Estimated by a model fitted to DFT

| formula | space group | case | method | remark | result |
|---|---|---|---|---|---|
| wurtzite gallium nitride | - | pair made of substitutional Fe on the Ga site and substitutional Y on the Ga site (Fe_Ga–Y_Ga) | ML-HSE | - | binding energy (positive if they attract) (Fermi level at mid-gap) 0.07 eV |
| HfZrO4 | Pc | Ga on Hf's site next to Si on Zr's site, an ordered alloy | ML-predicted HSE | shallow levels aren't counted | transition level above valence band (0/-1) 1.13 eV |
| corundum aluminum oxide | - | diffusion of the Br_O-Vac_O complex, charge state +3 | surrogate r²SCAN | - | migration barrier 2.52 eV |
| monoclinic HfO2 | P21/c | Lu on Hf's site next to Mg on Hf's site | ML-estimated HSE | - | binding energy (positive if they attract) (Lu_Hf(+1) + Mg_Hf(+1) → Lu_Hf–Mg_Hf(+2)) 0.7 eV |